Estimated by a model fitted to DFT

ScSi(001) [Cmcm]/BaBr2(001) [Pnma] junction by surrogate r2SCAN+rVV10 (remark: this method failed a lab check: work of separation) -> work of separation 0.6 J/m²
MnPd(001) [P4/mmm]/Pd13Te3(100) [Fd-3m] junction by surrogate r2SCAN+rVV10 -> work of separation 3.5 J/m²